Formula, Theory, Remark, Schottky barrier Φn [eV]
monolayer ZrS2 on TaN(100), ML-r2SCAN+rVV10 with HSE06 band edges, this method failed a lab check, 0.4
1L-BiOCl/NbS2, ML-r2SCAN+rVV10 with HSE06 band edges, this method failed a lab check, 1.6
1L-ZrS2/TiTe2, ML-r2SCAN+rVV10 with HSE06 band edges, this method failed a lab check, 0.3
1L-WSe2/MoSi2(110), ML-r2SCAN+rVV10 with HSE06 band edges, this method failed a lab check, 0.6
1L-MoSe2/Cd(0001), ML-r2SCAN+rVV10 with HSE06 band edges, this method failed a lab check, 0.4
monolayer BiOCl on VN(100), ML-r2SCAN+rVV10 with HSE06 band edges, this method failed a lab check, -0.4
1L-SnS/Tl(10-10), ML-r2SCAN+rVV10 with HSE06 band edges, this method failed a lab check, 0.7
1L-GeS/HfSiS, ML-r2SCAN+rVV10 with HSE06 band edges, this method failed a lab check, 1.5